# Values estimated by a neural network for possibly hypothetical materials

With ML-r2SCAN+rVV10 with HSE06 band edges, we obtain for Fm-3m NdSe(100) on Pmc21 AlGaN2(010) [wurtzite (10-10)] (remark: this method failed a lab check; 4f levels left out) a Φ$_{Bn}$ of 1.74 eV.
With ML-r²SCAN, we obtain for VFe6CoAg6Sn2 (Pmm2) an incompressibility of 115 GPa.
Calculations on Be$_2$Al$_3$BS$_8$ (#1) with ML-r²SCAN yield a high-frequency dielectric constant ε$_∞$ of 5.07.
Calculations on a film of TaC(100) [Fm$\bar{3}$m] on Zn$_2$SnO$_4$(010) [Imma] [spinel (110)] with ML-r2SCAN+rVV10 with HSE06 band edges (remark: this method failed a lab check) yield a Φ$_{Bn}$ of 0.11 eV.